compound	symmetry	method	conduction-band effective mass parallel to the ab plane [mₑ]
K2PtO2	I4/mmm	ML-r2SCAN+rVV10	16.4
BeGa2Te2	I41/amd	ML-r2SCAN+rVV10	0.261
Mg4PdO6	R-3c	ML-r2SCAN	2.21
CaInSnH	P3m1	ML-r2SCAN+rVV10	0.255
SrTe(OH)2Br2	P3m1	ML-r2SCAN	0.62
Ba7Zn5Te4O24	R-3	ML-r2SCAN	0.36
Na4ZnAs2	R-3m	ML-r2SCAN+rVV10	0.235
Sr3ZnSnO6	R-3c	ML-r2SCAN	0.38
Rb2AgAsS4	I-42m	ML-r2SCAN	0.67
Rb2CaYbBi2	P-4m2	ML-r2SCAN+rVV10	0.38
Rb2ZrI4Cl2	I4/mmm	ML-r2SCAN+rVV10	1.14
Eu2Be2GeO7	P-42_1m	ML-r2SCAN	30
Rb3P2Cl9	R32	ML-r2SCAN+rVV10	1.17
K3CaNi2F9	P-3m1	ML-r2SCAN+U	12.0
Pa(TeO4)2F	R32	ML-r2SCAN	1.94
K4Li2AsP	P-6m2	ML-r2SCAN+rVV10	0.249
Sb4Se5S5	I4/mmm	ML-r2SCAN+rVV10	0.30
KHfVF6	P-31c	ML-r2SCAN+U	1.05
K2PdSi5S12	P4/n	ML-r2SCAN+rVV10	5.4
FrICl6	R-3	ML-r2SCAN	2.63
Mg3N2	P-3m1	ML-r2SCAN	0.227
CsInSnCl6	P312	ML-r2SCAN+rVV10	1.21
AlCuCdGeSe4	I-4	ML-r2SCAN+rVV10	0.37
SrCa3TaNbO9	P-3m1	ML-r2SCAN	1.15